Estimates for ideal, clean interfaces

estimated r²SCAN+rVV10 predicts that hexagonal ZrB2 (0001)/trigonal CaCd2Sb2 (0001) (remark: this method failed a lab check: work of separation) has a work of separation of 2.3 J/m².

estimated r²SCAN+rVV10 gives orthorhombic Ni2Ge (001)/cubic HoTl (100) a work of separation of 3.9 J/m².

estimated r²SCAN+rVV10 predicts that W(110) on IrO2(101) (rutile structure) (remark: this method has passed no lab check, and failed one on pairs that react) has a work of separation of 5 J/m².

estimated r²SCAN+rVV10 gives Ti(0001) on Mg-ended KMgF3(001) (cubic perovskite structure) (remark: this method failed a lab check: a work of adhesion's change between two substrates) a work of separation of 0.8 J/m².

estimated r²SCAN+rVV10 predicts that bcc K (111)/orthorhombic BaZnOS (001) (remark: this method failed a lab check: work of separation) has a work of separation of 0.6 J/m².

estimated r²SCAN+rVV10 predicts that Pm-3m YAg(110) on I4/mmm Pa(110) has a work of separation of 2.6 J/m².

estimated r²SCAN+rVV10 gives orthorhombic SrZnO2 (001)/orthorhombic SiSe2 (100) a work of separation of 0.3 J/m².

estimated r²SCAN+rVV10 gives P63/mmc Ti2AlN(0001) on P42/mnm FeGa3(111) (remark: this method failed a lab check: work of separation) a work of separation of 3.8 J/m².

estimated r²SCAN+rVV10 gives tetragonal ZrO2 (100)/orthorhombic BaI2 (101) a work of separation of 0.6 J/m².

estimated r²SCAN+rVV10 predicts that the interface between Tl (0001) and SnO2 (101) (rutile structure) (remark: this method failed a lab check: a work of adhesion's change between two substrates) has a work of separation of 1.1 J/m².

estimated r²SCAN+rVV10 predicts that the interface between Al (111) and O-terminated PdCoO2 (0001) (delafossite structure) (remark: this method has passed no lab check, and failed one on pairs that react) has a work of separation of 4.6 J/m².

estimated r²SCAN+rVV10 gives bcc Cr (100)/tetragonal TaP (001) a work of separation of 3.8 J/m².